# Predictions of a model fitted to DFT for materials that may not exist (not calculations)

Calculations on Li5AlSe4 [R-3c] with ML-r2SCAN yield an E_f of -1.30 eV atom⁻¹.